Rough figures, taken from calculations and perturbed at random.

At the approximate r²SCAN with HSE06 band edges level, the hole barrier height for diamond (111) covered by iridium monosilicide (remark: this method failed its lab check) is 0.8 eV.
Applied to the Al_Zn–V_Te complex in ZnTe (remark: Al_Zn–v_Te can rearrange into a lower defect), approximate r2SCAN gives the transition level ε(3+/+) measured from the VBM as about -0.03 eV.
Note that the approximate r2SCAN per-defect segregation energy for a Σ = 9 (221) CSL boundary in molybdenum (second configuration) doped interstitially with S at site 1 is about -2.57 eV.
For the Cd_In–Mg_In complex in InP (remark: the host may rearrange around Cd_In–Mg_In(0)), the approximate HSE06 Eb for neutral defects (isolated defects minus complex) is 0.0 eV.
For the Eb for neutral defects (isolated defects minus complex) of the C_B–Mg_B complex in c-BN, approximate HSE06 yields about 5.55 eV.
Question: For In0.3125Al0.6875N/Al0.9375Ga0.0625N on GaN(0001) (remark: this method failed a lab check: barrier for holes), what is the valence band offset (In0.3125Al0.6875N relative to Al0.9375Ga0.0625N) in approximate HSE06+SOC? Answer: about 0.4 eV.
The table lists the approximate r²SCAN+rVV10 with HSE06 band edges valence band offset (WSe2 relative to Bi2Te2S) for a Bi2Te2S/tungsten diselenide heterobilayer (remark: this method failed a lab check: barrier for holes) as 0.68 eV.
For the bulk-to-interface segregation energy ΔE_seg (Si0.25Ge0.75 bulk reference) for the Ge/Si0.25Ge0.75(001) heterojunction with an interfacial Ge or Si atom replaced by Ga (2D concentration of 1.59×10¹⁴ atoms per cm²) (remark: the alloy is an ordered stand-in), the approximate r2SCAN value is -0.14 eV.
System: a Σ11(332) GB in Cu with interstitial O at site 1; functional: approximate r2SCAN; per-defect segregation energy: about -1.09 eV.
If you need the [0 1 0] migration barrier for migration of the Fe interstitial in ordered crystalline InGaZnO4 (#10, charge state +2, unpaired electrons: 4), approximate HSE06 gives 0.02 eV.
When Cu-vacancy-assisted migration of Cu-site Mn in Cu is treated with approximate r2SCAN, the energy of the highest-lying transition state in which the impurity atom moves is about 0.55 eV.
